Estimated by a model fitted to DFT

Within estimated HSE06, a nearest-neighbor pair of a Sn atom occupying a B site and Si at a B site in cubic BN (remark: shallow levels aren't counted) is found to have a position of the 0/-1 level above the VBM of 5.59 eV.
Within estimated HSE, Ba on Zr's site next to interstitial vanadium (V, which isn't a vacancy) in monoclinic ZrO2 (P21/c) (remark: shallow levels aren't counted) is found to have a transition level ε(−/2−) measured from the VBM of 4.45 eV.
Cr(i) in the +1 charge state in quartz-type GeO2 was studied in estimated r2SCAN, where its hopping barrier for long-range diffusion equals 0.34 eV.
Within estimated r2SCAN, Be migration by the vacancy mechanism in TiO2 (P42/mnm) (rutile, on Ti's site, paired with a vacancy of Ti, charge -6) is found to have an energy barrier for diffusion (excluding formation) of 1.48 eV.
Ta substituting for Ga next to a Ni atom at an interstitial site in hexagonal GaN was studied in surrogate HSE06, where its binding energy (positive if they attract) (Ta_Ga(0) + Ni_i(0) → Ta_Ga–Ni_i(0)) equals 0.56 eV.
A nearest-neighbor pair of a Be_i interstitial and B in place of one C atom in 4H-SiC was studied in ML-HSE06, where its binding energy evaluated at the valence band's top equals 1.36 eV.
The Fe-on-Si substitution as a nearest neighbour of an interstitial H atom in diamond cubic Si was studied in surrogate HSE06, where its stabilization energy of the pair in Fe_Si(0) + H_i(0) → Fe_Si–H_i(0) equals 0.98 eV.
Carbon at an aluminum site paired with a silicon atom occupying an oxygen site in alpha-Al2O3 was studied in estimated HSE06, where its pair binding energy at total charge +5 equals 3 eV.
Within surrogate HSE06, the 1NN complex of Ni at an interstitial site with a single Mn interstitial in monoclinic HfO2 (P21/c) (remark: shallow levels aren't counted) is found to have a location of ε(+2/+1) above the valence band edge of 2.89 eV.
In at a Sn site next to Si on the Sn site in rutile SnO2 was studied in estimated HSE06, where its charge-neutral pair binding energy equals 0.72 eV.
Within estimated HSE06, a vacancy on the O sublattice and the Zn_Zr substitutional defect on neighbouring sites in Hf0.5Zr0.5O2 in hafnia's polar orthorhombic form, with Hf and Zr in alternate (001) planes is found to have a reaction energy gain for Zn_Zr(-2) + v_O(0) → Zn_Zr–v_O(-2) of 0.97 eV.
Within ML-estimated HSE06, the Nb_Mg-Na_i pair in rock-salt MgO (remark: shallow levels aren't counted) is found to have a (+1/0) level measured from the valence band maximum of 6.17 eV.
Within ML-predicted HSE06, the Na_i-Si_i pair in α-quartz SiO2 is found to have an energy lowering upon pairing, Na_i(+1) + Si_i(+2) → Na_i–Si_i(+3) of -1.74 eV.
Within estimated HSE06, Nb on Ga's site next to Sn on Ga's site in beta-Ga2O3 (C2/m) (remark: shallow levels aren't counted) is found to have a +3/+2 level relative to the VBM of 2.46 eV.
Interstitial Mn atoms in the +2 charge state in HfSiO4 (I41/amd) (zircon-type) was studied in ML-predicted HSE06, where its migration barrier equals 0.48 eV.
Re migration by the interstitial mechanism in SiGe (F-43m) (ordered zinc-blende, charge 0) was studied in estimated r2SCAN, where its kinetic barrier to long-range diffusion equals 1.37 eV.
Within ML-predicted HSE06, a single O interstitial in the first coordination shell of P occupying one O site in B4 ZnO (remark: shallow levels aren't counted) is found to have a transition level above valence band (+4/+3) of 0.37 eV.
The B_In-Ti_In complex in cubic In2O3 was studied in ML-HSE06, where its charge-conserving binding energy for B_In(+1) + Ti_In(+1) → B_In–Ti_In(+2) equals 0 eV.
A complex of As at an Al site and Li substituting for Al in wurtzite AlN was studied in ML-HSE06 (remark: shallow levels aren't counted), where its transition level above valence band (+2/+1) equals 0.2 eV.
Substitutional Re on the Cd site immediately neighbouring the Cd vacancy in zinc-blende CdTe was studied in surrogate HSE06, where its fixed-charge binding energy (q = +1) equals 0.16 eV.